{"compound": "AlAsSb (Sb fraction 0.8125)/InGaSb (In fraction 0.25) interface (substrate: Al0.5625Ga0.4375P(001))", "method": "ML-HSE06+SOC", "remark": "this method failed a lab check", "valence band step from the second layer to the first layer [eV]": -0.71}
{"compound": "AlN/Mg0.3125Zn0.6875O on GaN(0001)", "method": "ML-HSE06+SOC", "remark": "this method failed a lab check", "valence band step from the second layer to the first layer [eV]": -0.32}